Surrogate-model predictions

Compound  Space group  System  Theory  Remark  Result
molybdenite (molybdenum disulfide)  P6₃/mmc  zinc–tin complex (Zn_{Mo}–Sn_{Mo})  estimated HSE06 hybrid DFT  -  binding energy Eb (Sn_{Mo}× + Zn_{Mo}× → (Sn_{Mo}-Zn_{Mo})×, positive if bound) 0.42 eV
zincblende gallium phosphide  -  chlorine–chlorine complex (Clᵢ–Clᵢ)  estimated HSE06 hybrid DFT  -  binding energy Eb (EF at the CBM, positive if bound) 0.16 eV
cubic carbon  Fd3̄m  carbon-vacancy-assisted migration of carbon-site ruthenium, diamond-cubic, neutral  estimated r2SCAN meta-GGA  -  migration barrier 8.22 eV
tetragonal hafnium silicate  I4₁/amd  zirconium–sodium complex (Zr_{Si}–Na_{Hf})  estimated HSE06 hybrid DFT  -  binding energy Eb (Na_{Hf}′′′ + Zr_{Si}× → (Na_{Hf}-Zr_{Si})′′′, positive if bound) 0.25 eV
α-quartz GeO2  P3121  Ca on Ge's site next to Sb on Ge's site  ML-HSE06 hybrid DFT  shallow levels aren't counted  ε(+1/+2) − Ev 0.46 eV
hexagonal La2O3  P-3m1  Al on La's site next to Li on La's site  ML-predicted HSE06 hybrid DFT  -  binding energy Eb (Al_{La}× + Li_{La}′′ → (Al_{La}-Li_{La})′′, positive if bound) 0.23 eV
ZB indium phosphide  -  calcium–carbon complex (Ca_{In}–C_{P})  ML-HSE06 hybrid DFT  shallow levels aren't counted  ε(-2/-1) − Ev 0.45 eV
diamond cubic silicon  -  carbon–vacancy complex (Cᵢ–Va_{Si})  estimated HSE06 hybrid DFT  shallow levels aren't counted  ε(-1/0) − Ev 0.93 eV
wurtzite GaN  P63mc  O on N's site next to interstitial K  estimated HSE06 hybrid DFT  -  binding energy Eb (O_{N}• + Kᵢ• → (O_{N}-Kᵢ)••, positive if bound) -0.48 eV
baddeleyite-type hafnium oxide  -  beryllium–boron complex (Be_{Hf}–B_{Hf})  estimated HSE06 hybrid DFT  shallow levels aren't counted  ε(+1/+2) − Ev 0.53 eV
zincblende gallium arsenide  -  iron–fluorine complex (Feᵢ–F_{As})  ML-estimated HSE06 hybrid DFT  -  binding energy Eb (neutral defects, positive if bound) 0.82 eV
beta-silicon nitride  P6₃/m  zinc–germanium complex (Zn_{Si}–Ge_{Si})  surrogate HSE06 hybrid DFT  shallow levels aren't counted  ε(-1/0) − Ev 0.71 eV
monoclinic gallium oxide  -  chlorine–manganese complex (Clᵢ–Mn_{Ga})  surrogate HSE06 hybrid DFT  -  binding energy Eb (Mn_{Ga}′ + Clᵢ• → (Mn_{Ga}-Clᵢ)×, positive if bound) 0.97 eV
2H-tungsten disulfide  -  nitrogen–phosphorus complex (Nᵢ–P_{W})  ML-estimated HSE06 hybrid DFT  -  binding energy Eb (P_{W}′ + Nᵢ× → (P_{W}-Nᵢ)′, positive if bound) 0.53 eV
tetragonal strontium titanate  -  rhenium–sodium complex (Re_{Ti}–Na_{Ti})  surrogate HSE06 hybrid DFT  -  binding energy Eb (Na_{Ti}′′′ + Re_{Ti}••• → (Na_{Ti}-Re_{Ti})×, positive if bound) 0.53 eV
alpha-quartz SiO2  P3221  C on O's site next to Nb on Si's site  ML-predicted HSE06 hybrid DFT  -  binding energy Eb (C_{O}× + Nb_{Si}• → (C_{O}-Nb_{Si})•, positive if bound) 0.54 eV
zircon (ZrSiO₄)  -  lutetium–gallium complex (Lu_{Zr}–Ga_{O})  surrogate HSE06 hybrid DFT  shallow levels aren't counted  ε(0/+2) − Ev 3.03 eV
SiC  F-43m  N migration by the vacancy mechanism, 3C, on Si's site, paired with a vacancy of Si, charge -1  ML-estimated HSE06 hybrid DFT  -  migration barrier 5.35 eV
bixbyite indium oxide  -  hydrogen–sulfur complex (Hᵢ–S_{O})  estimated HSE06 hybrid DFT  -  binding energy Eb (S_{O}•• + Hᵢ• → (S_{O}-Hᵢ)•••, positive if bound) -0.45 eV
AlN  P63mc  Fe migration by the interstitial mechanism, wurtzite, charge +3  estimated r2SCAN meta-GGA  -  migration barrier 2.01 eV
wurtzite beryllium oxide  P6₃mc  lithium–potassium complex (Liᵢ–Kᵢ)  ML-predicted HSE06 hybrid DFT  -  binding energy Eb (neutral defects, positive if bound) 2.91 eV
cubic magnesium oxide  Fm3̄m  oxygen-vacancy-assisted migration of oxygen-site arsenic, rock-salt, +1 charge state  ML-r2SCAN meta-GGA  -  migration barrier 3.35 eV
Cu2O  Pn-3m  Ni migration by the interstitial mechanism, cuprite, charge +3  surrogate r2SCAN meta-GGA  -  migration barrier 0.72 eV
HfZrO4  Pc  As on O's site next to Lu on Zr's site, an ordered alloy  ML-HSE06 hybrid DFT  -  binding energy Eb (As_{O}• + Lu_{Zr}′ → (As_{O}-Lu_{Zr})×, positive if bound) 0.33 eV
wurtzite zinc oxide  -  tin–beryllium complex (Sn_{Zn}–Be_{Zn})  ML-estimated HSE06 hybrid DFT  -  binding energy Eb (Be_{Zn}× + Sn_{Zn}• → (Be_{Zn}-Sn_{Zn})•, positive if bound) 0.18 eV
alpha-Al2O3  R-3c  In on Al's site next to Li on Al's site  ML-estimated HSE06 hybrid DFT  shallow levels aren't counted  ε(-1/0) − Ev 1.26 eV
monoclinic IGZO  P2/m  tungsten–beryllium complex (W_{Ga}–Be_{Zn}), an ordered alloy  ML-predicted HSE06 hybrid DFT  -  binding energy Eb (Be_{Zn}× + W_{Ga}•• → (Be_{Zn}-W_{Ga})••, positive if bound) 0.18 eV
diamond-cubic germanium  Fd3̄m  beryllium–zinc complex (Beᵢ–Zn_{Ge})  estimated HSE06 hybrid DFT  -  binding energy Eb (Zn_{Ge}′′ + Beᵢ•• → (Zn_{Ge}-Beᵢ)×, positive if bound) 1.58 eV
LaAlO3  R-3c  Ga migration by the interstitial mechanism, rhombohedral, charge +1  surrogate HSE06 hybrid DFT  -  migration barrier 1.25 eV
AlAs  F-43m  Br migration by the interstitial mechanism, zinc-blende, charge +1  estimated r2SCAN meta-GGA  -  migration barrier 1.34 eV
rutile titanium dioxide  P4₂/mnm  magnesium–germanium complex (Mg_{Ti}–Ge_{Ti})  estimated HSE06 hybrid DFT  -  binding energy Eb (Ge_{Ti}× + Mg_{Ti}′′ → (Ge_{Ti}-Mg_{Ti})′′, positive if bound) -0.03 eV
ceria (CeO₂)  Fm3̄m  fluorine–boron complex (F_{O}–B_{Ce})  ML-predicted HSE06 hybrid DFT  -  binding energy Eb (neutral defects, positive if bound) 3.12 eV